Surrogate-model predictions

| Formula | Space group | System | Method | Result |
|---|---|---|---|---|
| monoclinic ZrO2 | P21/c | Ge at a Zr site paired with Zn at a Zr site | estimated HSE06 | neutral-state association energy 0.66 eV |
| wurtzite GaN | P63mc | Be on Ga's site next to Sr on Ga's site | ML-HSE06 | binding energy (positive if they attract) (Be_Ga(0) + Sr_Ga(0) → Be_Ga–Sr_Ga(0)) 1.27 eV |
| alpha-Al2O3 | R-3c | P_O-O_i pair | ML-predicted HSE06 | reaction energy gain for P_O(-1) + O_i(-2) → P_O–O_i(-3) -0.08 eV |
| α-quartz SiO2 | - | one K atom in place of a host Si atom directly beside the S-on-O substitution | ML-HSE06 | binding energy (positive if they attract) (K_Si(-1) + S_O(0) → K_Si–S_O(-1)) 3.96 eV |
| cubic BN | - | complex of Na on the B site and a N vacancy | surrogate HSE06 | binding energy of the 0 complex 4.62 eV |
| HfO2 | Pca21 | Al_Hf-Si_O complex | ML-predicted HSE06 | binding energy of the +3 complex 3.06 eV |
| wurtzite AlN | - | Hf substituting for Al paired with a single Li interstitial at nearest-neighbour distance | surrogate HSE06 | fixed-charge binding energy (q = +1) 0.43 eV |
| 4H-SiC | P63mc | Te_Si-V_C pair | ML-predicted HSE06 | binding energy at E_F = the conduction band's bottom 3.96 eV |
| ZB GaAs | - | substitutional zinc impurity at the gallium site adjacent to vanadium in an interstitial position | ML-predicted hybrid DFT (HSE06) | binding energy (positive if they attract) (between neutral defects) 1.66 eV |
| bixbyite In2O3 | - | Be_In-P_O pair | ML-HSE06 | binding energy associated with Be_In(-1) + P_O(+3) → Be_In–P_O(+2) 3.03 eV |
| HfZrO4 | Pc | complex of the P-on-Hf substitution and Y substituting for Zr at nearest-neighbour separation, an ordered alloy | ML-HSE06 | E_B (neutral) 4.4 eV |
| rutile SnO2 | P42/mnm | Ge_Sn-Mn_Sn complex | ML-estimated HSE06 | pair binding energy at total charge -1 0.01 eV |
| diamond cubic Si | - | nearest-neighbor pair of an iron atom at an interstitial site and potassium substituting for silicon | estimated HSE06 | defect-pair binding energy for K_Si(-1) + Fe_i(+1) → K_Si–Fe_i(0) 1.32 eV |
| β-Ga2O3 | - | substitutional Ba on the Ga sublattice paired with a Li interstitial | ML-predicted HSE06 | binding energy associated with Ba_Ga(-1) + Li_i(+1) → Ba_Ga–Li_i(0) 0.7 eV |
| 2H-MoS2 | P63/mmc | Na_i defect in the first coordination shell of one Sn atom in place of a host Mo atom | ML-predicted HSE06 | reaction energy gain for Sn_Mo(-1) + Na_i(+1) → Sn_Mo–Na_i(0) 0.49 eV |
| C-type Sc2O3 | - | Li_Sc substitutional defect and a single Zr atom replacing Sc on neighbouring sites | surrogate HSE06 | energy lowering upon pairing, Li_Sc(0) + Zr_Sc(+1) → Li_Sc–Zr_Sc(+1) 0.22 eV |
| tungstenite (WS2) | P63/mmc | nearest-neighbour pair of the Sn_W substitutional defect and the C-on-S substitution | ML-predicted HSE06 | binding energy at E_F = the valence band's top 0.23 eV |